These calculated values have been blurred a little, so none is exact.

The approximate r²SCAN (Ansatz, relaxing) value of the segregation energy per defect for a (10-11) grain boundary in Ru with interstitial S at site 1 is -0.77 eV.
The energy relative to the main interface site (in place of In, in the interior of InP) for the Mg-for-Al or Mg-for-In substitution at the heterointerface of In0.5Al0.5As on (001)-oriented InP (areal density 1.43 × 10¹⁴ cm⁻²), according to approximate DFT-r2SCAN, is 0.08 eV.
In approximate DFT-HSE06, the binding energy (positive if they attract) (between neutral defects) associated with Sn on Hf's site next to Ti on Hf's site in monoclinic HfO2 (P21/c) is 0.07 eV.
The predicted segregation energy (from the interior of Si0.5Ge0.5) for substitutional Pb on Ge or Si sites at the Si0.5Ge0.5/Si(001) interface (areal density 0.84 × 10¹⁴ cm⁻²) (remark: the alloy is an ordered stand-in), using approximate DFT-r2SCAN, is about 0.0 eV.
As for B for Si in plane 4 (site 1, with 4 Si as neighbours) at a contact of amorphous Ti0.50Si0.50 on Si, sample 5, the shift of the electron barrier with approximate HSE06+SOC comes out at about 0.4 eV.
Our approximate PBE0 estimate of the transition level above valence band (+2/0) for the H-Hf pair (H(i)–Hf(Y)) in cubic yttria (Ia-3) is 3.72 eV.
If approximate r²SCAN+rVV10 is used for P41212 Ti5Si4(100) on P-6m2 InSe(0001) (remark: this method failed a lab check: work of separation), the resulting work of separation is about 1.4 J/m².
Question: For the H-F pair (H(i)–F(O)) in alpha-quartz silicon dioxide, what is the transition level below conduction band (+2/0) in approximate DFT-HSE06? Answer: 4.72 eV.
At the approximate DFT-r2SCAN level, the binding energy (positive if they attract) (vanadium_Si(0) + C_i(0) → vanadium_Si–C_i(0)) for interstitial C next to Si-site vanadium in 4H-silicon carbide is about 2.91 eV.
The approximate DFT-r2SCAN conduction band offset (Ge less Si) for the Ge/Si(111) interface is about 0.27 eV.
Our approximate HSE06 (VASP, unrelaxed) estimate of the shift of the electron barrier for P for Ge in plane 4 (site 4, with 1 Ge and 3 Si as neighbours) at a contact of amorphous Ti0.33(Si,Ge)0.67 on Si0.5Ge0.5, sample 2 is about -1.04 eV.
Checked the approximate DFT-HSE06 binding energy (positive if they attract) (between neutral defects) for Sn on Si's site next to interstitial Li in α-quartz SiO2 (P3221) and got 2.5 eV.
